- CuPd(110)/β-silicon nitride-structured Si₃N₄(0001) interface: ML-r²SCAN+rVV10 with HSE06 band edges electron barrier 4.03 eV